Predictions of a model fitted to DFT for known or invented materials (not simulated directly):

Formula  Symmetry  Case  Method  Remark  Result
YC₂/InAlAs₂(110) Schottky contact  -  -  ML-r2SCAN with HSE06 band edges  this method failed a lab check  Schottky barrier to the conduction band 0.34 eV
CuRhSnS₄  Imma, no. 74  at 300 kelvin  ML-r²SCAN  -  κ_lat without phonon-isotope scattering 8.4 W/m·K
CeThBe2Ge2  P-3m1  (10-11) surface  ML-r²SCAN  -  surface formation energy 1.51 J m-2
Ag2ReGeTe4  R3  -  ML-r2SCAN+rVV10  without LO-TO splitting  highest Γ-point phonon frequency 218 cm^-1
W  Pm-3n  dilute Ge solute  ML-r²SCAN  -  E_sol relative to the pure solute element 0.83 eV
a-SiO₂/a-HfO₂ (oxide layer: 50% Mo + 50% Y)  -  -  ML-r²SCAN  a learned potential made the glass; this method failed a lab check; the HfO2 is largely crystalline  Vth shift -0.257 V
GaAlSb2  I-42d  interstitial H, in the growth that favours it most  ML-r2SCAN+rVV10 with HSE06 band edges  further charges may be stable  defect formation energy with EF halfway between the VBM and CBM 1.71 eV
Ba7Zn5Ag2Bi2Rh  C2/m  -  ML-r²SCAN  -  plasma frequency ωp 1.86 eV
La₄GaN₅  Cmc2₁, no. 36  -  ML-HSE06  -  predicted E_gap 1.65 eV
AuZn/Si(001) Schottky contact, with segregated Ir  -  -  ML-r2SCAN with HSE06 band edges  this method failed a lab check  Schottky barrier to the conduction band 0.67 eV
Ba₂NiCoN₂  C2/m, no. 12  -  ML-r²SCAN  -  elastic shear modulus 27.4 GPa
C₁₂H₁₀MgO₅S  C2/c, no. 15  F on the O site  ML-HSE06  further charges may be stable  acceptor ionization energy (0/−1) 3.44 eV